At the ML-r2SCAN level, intermetallic Sr$_{3}$Pd$_{2}$Au$_{2}$Mg$_{4}$ (Immm) shows a bare plasma frequency ω$_{pl}$ of 4.0 eV.

At the ML-r2SCAN level, La3Mn4Ga4 (C2/m) shows an unscreened plasma frequency ω$_{p}$ from the r²SCAN functional of 1.6 eV.

According to ML-r2SCAN, Pd3ZnSb8 (P4/mmm) has a bare plasma frequency ω$_{pl}$ of 4.8 eV.

According to ML-r2SCAN, intermetallic CrPd$_{4}$Au$_{3}$ (Pmma) has a bare plasma frequency ω$_{pl}$ of 3.8 eV.

According to ML-r2SCAN, Mn$_{3}$Zn$_{3}$Ga$_{2}$Cu$_{4}$Ir$_{3}$ (Cmmm) has a bare plasma frequency ω$_{pl}$ of 3.6 eV.

According to ML-r2SCAN, Ti3AuC (Cmcm) has a bare plasma frequency ω$_{pl}$ of 2.8 eV.

At the ML-r2SCAN level, intermetallic RhPt$_{3}$Zn$_{4}$ (R3) shows a bare plasma frequency ω$_{pl}$ of 4.3 eV.

At the ML-r2SCAN level, the scandium gallium antimonide Sc$_{4}$Ga$_{3}$Sb (P4mm) shows a bare plasma frequency ω$_{pl}$ of 3.1 eV.

According to ML-r2SCAN, intermetallic LaPt$_{2}$Mg$_{2}$ (P-42m) has a bare plasma frequency ω$_{pl}$ of 4.0 eV.

According to ML-r2SCAN, La$_{3}$Al$_{2}$Cd$_{9}$Ge$_{7}$Pb (Immm) has a bare plasma frequency ω$_{pl}$ of 3.1 eV.

According to ML-r2SCAN, the barium germanide Ba$_{3}$Ge$_{5}$ (Cmcm) has a bare plasma frequency ω$_{pl}$ of 2.1 eV.

According to ML-r2SCAN, Mg6NiAu5 (Cmmm) has a bare plasma frequency ω$_{pl}$ of 7.6 eV.

According to ML-r2SCAN, intermetallic La$_{6}$ZnGa (I4/mmm) has a bare plasma frequency ω$_{pl}$ of 2.7 eV.

According to ML-r2SCAN+rVV10, Sr$_{8}$In$_{4}$Ir$_{4}$N$_{3}$O (P4/mmm) has a bare plasma frequency ω$_{pl}$ of 3.3 eV.

According to ML-r2SCAN, TiOIr$_{6}$ (P-6m2) has a bare plasma frequency ω$_{pl}$ of 5.1 eV.

At the ML-r2SCAN level, Y2AgAu4Al3 (P-4m2) shows a bare plasma frequency ω$_{pl}$ of 5.0 eV.

According to ML-r2SCAN, Mg6IrBi2 (P-62m, #189) has a bare plasma frequency ω$_{pl}$ of 3.9 eV.

According to ML-r2SCAN, from the Fermi surface, HfPdAl (I4/mmm) has a ⟨ω$_{p}$⟩ of 4.1 eV.

According to ML-r2SCAN, intermetallic Y$_{10}$CoNiPd$_{5}$ (P6$_{3}$mc) has a bare plasma frequency ω$_{pl}$ of 1.7 eV.

According to ML-r2SCAN, intermetallic CaNiRuGa$_{2}$ (I-4m2) has a bare plasma frequency ω$_{pl}$ of 2.4 eV.

According to ML-r2SCAN, Sr4AgAs7Rh12 (C2/m) has a bare plasma frequency ω$_{pl}$ of 2.4 eV.

At the ML-r2SCAN level, Al$_{3}$SiNi$_{7}$Ge$_{4}$ (I-4m2) shows a bare plasma frequency ω$_{pl}$ of 4.6 eV.

According to ML-r2SCAN, the nickel rhodium silicide Ni$_{3}$RhSi$_{8}$ (Pm-3m) has a bare plasma frequency ω$_{pl}$ of 5.1 eV.

According to ML-r2SCAN, intermetallic Pm$_{3}$Au$_{5}$ (P-62m) has a bare plasma frequency ω$_{pl}$ of 3.5 eV.